Crystal	Symmetry	Theory	Formation enthalpy [eV per atom]
Cu<sub>2</sub>HgGeSeS<sub>3</sub>	Cm, monoclinic	ML-r²SCANh	-0.40